Provenance: each value below was estimated by a machine-learned model emulating the named method, and none was calculated or measured. Some random noise has been added.

ML-predicted DFT-r2SCAN predicts the relaxed separation work (lower of the values for leaving the impurity on the film or on the substrate) for a film of Ce (111) on TiSi$_{2}$ (111) (C54 structure) with B impurities at 5.2e14 cm⁻² at the interface (remark: not checked against measurements) to be about 2.6 J/m^2.
For the work of separation after relaxation for the Au (111)-on-HfN (110) (rock salt structure) interface carrying B at 9.7 atoms per nm² (remark: this method has passed no lab check, and failed one on pairs that react), the ML-predicted r²SCAN+rVV10 value is 2.5 J/m^2.
For K (110) on TiSi (001) (FeB structure) with an amount of Cr equivalent to 1.57 ML trapped beneath the film (remark: not checked against measurements), the ML-predicted DFT-r2SCAN interfacial work of separation (both surfaces relaxed, impurity retained by the one that binds it more strongly) is about 0.9 J/m^2.
Within the ML-predicted DFT-r2SCAN approximation, the relaxed work of separation for TaN-terminated Ta$_{2}$N (10$\bar{1}$1) (ε-Fe2N structure) covered first with F at a coverage of 1.18 ML and then with Au (001) (remark: not checked against measurements) takes the value about 0.2 J/m^2.
What does ML-predicted DFT-r2SCAN give for the relaxed interfacial work of separation of the Pt (001)/WO$_{3}$ (010) (monoclinic tungsten trioxide structure) interface with B at an areal density of 10.8 nm^-2 (remark: not checked against measurements)? 0.84 J/m^2.
Next is the Au (111)-on-RuO$_{2}$ (110) (rutile structure) interface carrying 6.8 atoms of Cl per square nanometre (remark: not checked against measurements), where ML-predicted DFT-r2SCAN puts the work of separation (relaxed separated slabs minus the joined interface, per unit area, with the impurity on its preferred side) at about 0.5 J/m^2.
As for TaB (111) (CrB structure) coated with RuAl (110), with 0.25 ML of F at the boundary (remark: this method has passed no lab check, and failed one on pairs that react), the work of separation with ML-predicted r²SCAN+rVV10 comes out at 2.4 J/m^2.
In the case of Sn (100) on CoSi$_{2}$ (111) (fluorite structure) with F at an areal density of 9.0 nm^-2 where the two meet (remark: this method has passed no lab check, and failed one on pairs that react), the relaxed work of separation (cost per unit area of detaching the film, with the impurity on the more favourable face) from ML-predicted r²SCAN+rVV10 is 0.4 J/m^2.
The ML-predicted DFT-r2SCAN prediction for the relaxed work of adhesion of a layer of K (110) on a substrate of TaN-terminated TaN (10$\bar{1}$1) (tungsten carbide structure) with Mn at a dose of 1.4e15 cm^-2 sandwiched between them (remark: not checked against measurements) is 0.96 J/m^2.
Going by ML-predicted r²SCAN+rVV10, the relaxed work of separation for Ag (111) bonded to TiN (110) (rock salt structure) with C at a dose of 7.9e14 cm^-2 in between (remark: this method has passed no lab check, and failed one on pairs that react) should be about 1.8 J/m^2.
